Estimated by a model fitted to DFT

Task: estimate the ML-estimated r²SCAN+rVV10 result for cubic MgAu(110)/orthorhombic LaRh(010).
Answer: work of separation 1.55 J/m²

Q: What does ML-estimated r²SCAN+rVV10 give for cubic argon(111)/rhombohedral In6WO12(0001)?
A: The work of separation is 0.16 J/m².

Q: What does ML-estimated r²SCAN+rVV10 give for orthorhombic LaRh(010)/rhombohedral bismuth(0001)?
A: The work of separation is 1.45 J/m².

Task: estimate the ML-estimated r²SCAN+rVV10 result for tetragonal trinickel phosphide (100)/cubic niobium-germanium(110).
Answer: work of separation 4.7 J/m²

Task: estimate the ML-estimated r²SCAN+rVV10 result for Fm-3m Pb(100) on Pnnm FeP2(101) (remark: this method failed a lab check: work of separation).
Answer: work of separation 1.32 J/m²

Q: What does ML-estimated r²SCAN+rVV10 give for monoclinic Pt3Si(10-1)/cubic barium magnesium tungstate (110) (remark: this method failed a lab check: work of separation)?
A: The work of separation is 1.39 J/m².

Task: estimate the ML-estimated r²SCAN+rVV10 result for bcc vanadium(110)/cubic TaIr3(100).
Answer: work of separation 6.28 J/m²

Task: estimate the ML-estimated r²SCAN+rVV10 result for Im-3m Nb(110) on C2/m Sr2Ru3O10(100).
Answer: work of separation 3.98 J/m²

Q: What does ML-estimated r²SCAN+rVV10 give for rhombohedral yttrium oxyfluoride (0001)/monoclinic yttrium disilicate (110)?
A: The work of separation is 1.28 J/m².

Task: estimate the ML-estimated r²SCAN+rVV10 result for MAX-phase Ti2GaN(0001)/orthorhombic barium carbonate (001) (remark: this method failed a lab check: work of separation).
Answer: work of separation 0.43 J/m²

Task: estimate the ML-estimated r²SCAN+rVV10 result for cubic lithium telluride (111)/rhombohedral MgAl2Se4(0001).
Answer: work of separation 0.22 J/m²

Task: estimate the ML-estimated r²SCAN+rVV10 result for Cmcm CaAg(111) on Pca21 ZrO2(110) (remark: this method failed a lab check: work of separation).
Answer: work of separation 1.9 J/m²

Task: estimate the ML-estimated r²SCAN+rVV10 result for Fd-3m LaRu2(100) on C2221 Y3TaO7(010) (remark: this method failed a lab check: work of separation).
Answer: work of separation 2.15 J/m²

Q: What does ML-estimated r²SCAN+rVV10 give for cubic calcium(100)/cubic SrTl(110)?
A: The work of separation is 1.13 J/m².

Task: estimate the ML-estimated r²SCAN+rVV10 result for cubic aluminum arsenide (111)A/trigonal CaCd2Sb2(0001).
Answer: work of separation 0.94 J/m²

Task: estimate the ML-estimated r²SCAN+rVV10 result for lanthanum(111) on lithium tantalate (11−20) (lithium niobate type) (remark: this method failed a lab check: a work of adhesion's change between two substrates).
Answer: work of separation 1.8 J/m²